Values estimated by a neural network for real and hypothetical materials:

ML-r2SCAN+rVV10 predicts that C₁₄H₂₈N₄O₁₈S₂V₂ (P1̄) has an elastic constant (C12) of 17 GPa. ML-r2SCAN meta-GGA predicts that BaAg₂Nb₂O₇ (barium silver niobium oxide) (Imm2) has an elastic constant (C12) of 95 GPa. ML-r2SCAN meta-GGA predicts that CuLa₆Mg₂₂Pd₂Ti (Imma) has an elastic constant (C12) of 30 GPa. ML-r2SCAN meta-GGA predicts that CaLa₂RuO₆ (calcium lanthanum ruthenium oxide) (P2₁/c) has an elastic constant (C12) of 135 GPa. ML-r2SCAN meta-GGA predicts that the Ba-Rh-Sn compound BaRh₂Sn₉ (C2/c) has an elastic constant (C12) of 46 GPa. ML-r2SCAN meta-GGA predicts that Ca₉La₃Al₈Sb₄ (calcium lanthanum aluminum antimonide) (P4/mmm) has an elastic constant (C12) of 26 GPa. ML-r2SCAN meta-GGA gives the Rh-Pd-Pt compound Rh₂Pd₃Pt₃ (Pmmm) an elastic constant (C12) of 186 GPa. ML-r2SCAN meta-GGA gives AlB₃Bi₂Ir₆Ni₄ (P2/m) an elastic constant (C12) of 140 GPa. ML-r2SCAN+rVV10 gives Sc₂Se₂Te (I4₁md) an elastic constant (C12) of 20 GPa. ML-r2SCAN meta-GGA gives the In-Ru-Rh compound In₃RuRh₂ (P4/mmm) an elastic constant (C12) of 128 GPa. ML-r2SCAN meta-GGA predicts that Ti2IrNb (P4/mmm) has an elastic constant (C12) of 161 GPa. ML-r2SCAN meta-GGA gives GaZr₆N₃ (gallium zirconium nitride) (Imm2) an elastic constant (C12) of 103 GPa. ML-r2SCAN+U and HSE06 gives Ac₃Sc₃Fe₂O₁₂ (actinium scandium iron oxide) (Pcca) an elastic constant (C12) of 106 GPa. ML-r2SCAN meta-GGA predicts that Mn4Ir2AlSi (P-4m2) has an elastic constant (C12) of 78 GPa. ML-r2SCAN+rVV10 and r2SCAN gives GeHfSe₄ (Imm2) an elastic constant (C12) of 15 GPa. ML-r2SCAN+rVV10 gives ZnP (zinc phosphide) (P4/nmm) an elastic constant (C12) of 52 GPa.